Estimated by a model fitted to DFT

When fcc cobalt(100) on rubidium auride oxide (100) is calculated with ML-estimated r²SCAN+rVV10 (remark: this method failed a lab check: work of separation), the work of separation is 0.84 J/m². We ran ML-estimated r²SCAN+rVV10 on PaAs(100) on indium antimonide (100) (remark: this method failed a lab check: work of separation) and found that its work of separation is 1.03 J/m². We ran ML-estimated r²SCAN+rVV10 on MgCu2(111) on RuGa2(010) (remark: this method failed a lab check: work of separation) and found that its work of separation is 3.48 J/m². We ran ML-estimated r²SCAN+rVV10 on nickel antimonide (10-10) on Pd4Se(100) and found that its work of separation is 2.93 J/m². When Na(110) on W2B(101) (CuAl2 structure) is calculated with ML-estimated r²SCAN+rVV10 (remark: this method has passed no lab check, and failed one on pairs that react), the work of separation is 1.54 J/m². When chrome carbide (001) on Sr2Sn(001) is calculated with ML-estimated r²SCAN+rVV10 (remark: this method failed a lab check: work of separation), the work of separation is 1.99 J/m². When NbRu(111) on silicon ditelluride (10-10) is calculated with ML-estimated r²SCAN+rVV10, the work of separation is 3.04 J/m². We ran ML-estimated r²SCAN+rVV10 on tungsten diphosphide (010) on dimolybdenum nitride (001) and found that its work of separation is 2.24 J/m². We ran ML-estimated r²SCAN+rVV10 on AuSn(10-11) on barium zirconate (100) (remark: this method failed a lab check: work of separation) and found that its work of separation is 0.91 J/m². We ran ML-estimated r²SCAN+rVV10 on hafnium disilicide (021) on copper(100) and found that its work of separation is 3.07 J/m². We ran ML-estimated r²SCAN+rVV10 on terbium arsenide (100) on HfIr3(111) and found that its work of separation is 2.79 J/m². When Fm-3m ScSb(100) on I4/m Nb4N5(100) is calculated with ML-estimated r²SCAN+rVV10, the work of separation is 1.47 J/m². When HoRh(110) on silver(111) is calculated with ML-estimated r²SCAN+rVV10, the work of separation is 2.2 J/m². We ran ML-estimated r²SCAN+rVV10 on chrome carbide (001) on niobium(110) and found that its work of separation is 5.25 J/m². We ran ML-estimated r²SCAN+rVV10 on thulium oxyiodide (001) on indium phosphide (100) and found that its work of separation is 0.22 J/m². We ran ML-estimated r²SCAN+rVV10 on YAg(100) on InGaN2(100) [wurtzite (11-20)] (remark: this method failed a lab check: work of separation) and found that its work of separation is 3.26 J/m².